# A fitted model's guesses for possibly hypothetical materials

formula & space group & method & result \\
\hline
Cu15O8 & R-3m & ML-r²SCAN & bulk elastic modulus 90 GPa \\
Zr2Ti6As & P-62m & ML-r²SCAN & plasma frequency ωp 2.05 eV \\